# Neural-network predictions for possibly hypothetical materials (not calculations)

junction between In$_{0.875}$Ga$_{0.125}$As$_{0.375}$P$_{0.625}$ and Hg$_{0.1875}$Cd$_{0.8125}$S, strained to InP (001) by ML-HSE06 + SOC (remark: this method failed a lab check) -> electron barrier from the first layer into the second -0.2 eV
(10$\bar{1}$0)-oriented MnNiPdF$_6$ surface [P$\bar{3}$1c, no. 163], from the bulk band edges by ML-r2SCAN+U -> ionization potential 6.4 eV
amorphous aluminum hafnium lanthanum niobium oxide (Hf/(Al+Hf+La+Nb) = 0.2, La/(Al+Hf+La+Nb) = 0.1, Nb/(Al+Hf+La+Nb) = 0.07) by ML-r2SCAN+rVV10 (remark: a learned potential made the glass) -> Young's modulus 135 GPa
amorphous silicon aluminum strontium oxide (Al/(Si+Al+Sr) = 0.29, Sr/(Si+Al+Sr) = 0.14) by an ML model of a learned potential -> density 2.7 g/cm³
Ca5PtGe2 [Pbam] by ML-r2SCAN -> energy of formation -0.7 eV per atom
Zr3RhS [Cmcm], Zr migration by the vacancy mechanism, charge: 3, path: the easiest by ML-r2SCAN+rVV10 on a learned potential's paths -> migration barrier 1.4 eV
amorphous In74Zn13Sn13 oxide by ML-r2SCAN+rVV10 (remark: a learned potential made the glass) -> formation energy -1.7 eV/atom
Co3ZnGa3 [Pnma] by ML-r2SCAN -> plasma frequency 2.5 eV